Estimates, from a fitted model

# ML-estimated band gap energy [electron volts]; ML-estimated thermal conductivity [W/mK]
CsTeCl₀.₄Br₂.₆ = 1.94 0.31
TiLiGe₂O₆ = 3.75 4.0
Fm-3m Pb0.4Hg0.6Te = 0.43 0.49
CuIn0.92Cr0.08P2S6 = 1.83 2.1
GeN₁.₈₅As₀.₁₅ = 3.22 24
AuV2YO8 = 2.30 3.5
Al₂BeK₄Sb₄ = 1.31 1.5
Zn₀.₇Mn₀.₃Te = 2.14 3.4
ZrSe₀.₁S₁.₉ = 1.70 5.7
Nd₀.₈₅Dy₀.₁₅MnO₃ = 1.21 2.4
N₁.₂Br₀.₈O₅ = 4.05 1.6
Zn0.5Cd2.5P2 = 0.80 2.2
In₀.₀₁Sr₀.₉₉MgGeS₄ = 3.27 1.4
P63cm Dy0.2Y0.8MnO3 = 1.39 3.3
AlCd4B3S10 = 3.06 1.3
MgMnH6O6 = 2.67 2.1
Pnma Zn₂BN₂F = 3.36 4.9
Ti0.94V0.06O2 = 3.08 5.4
Pm WCu₃La₄O₁₂ = 1.91 2.2
In1.84Zn0.16O3 = 3.60 7.2
Cs₂AgBiBr₅.₄I₀.₆ = 2.22 0.31
Nd₀.₃La₁.₇NiVO₆ = 0.69 1.9
HgLuCsO₃ = 3.48 1.5
Cs3Gd2Br9 = 4.76 0.54